Ca2MgGa3Au4 [P-4m2] was studied in ML-r2SCAN meta-GGA, where its B/G ratio equals 4.09.
Within ML-r2SCAN meta-GGA, Mg2Al4GaH4C4O14 [C2/c] is found to have a B/G ratio of 1.80.
Within ML-r2SCAN meta-GGA, CeAl2N2 [P-3m1] is found to have a B/G ratio of 1.53.
RaVOF4 [Fdd2] was studied in ML-r2SCAN+U, where its B/G ratio equals 2.31.
Within ML-r2SCAN meta-GGA, Ta4NiSi [I422] is found to have a B/G ratio of 1.72.
Ga3Te2S2 [C2/m] was studied in ML-r2SCAN+rVV10, where its B/G ratio equals 1.66.
MgPt2Au3 [P6/mmm] was studied in ML-r2SCAN meta-GGA, where its B/G ratio equals 3.48.
W10Ga6Ge [P-3] was studied in ML-r2SCAN meta-GGA, where its B/G ratio equals 2.20.
LaYAu4 [C2/m] was studied in ML-r2SCAN meta-GGA, where its B/G ratio equals 3.68.
Within ML-r2SCAN meta-GGA, Cr7Fe7As7Pt10 [P-62m] is found to have a B/G ratio of 3.19.
calcium monochloride (CaCl) [P4/nmm] was studied in ML-r2SCAN+rVV10, where its B/G ratio equals 1.73.
C36H30Ge2O2 [P-1] was studied in ML-r2SCAN meta-GGA, where its B/G ratio equals 2.08.
Ca2Y3Cu2 [C2221] was studied in ML-r2SCAN meta-GGA, where its B/G ratio equals 2.32.
Zr2MnSn2GeO12 [C2] was studied in ML-r2SCAN meta-GGA, where its B/G ratio equals 2.20.
Within ML-r2SCAN+U, Zn2BeO4 [C2/m] is found to have a B/G ratio of 2.94.
Sr2CuMgFe2F14 [C2/c] was studied in ML-r2SCAN+U, where its B/G ratio equals 2.16.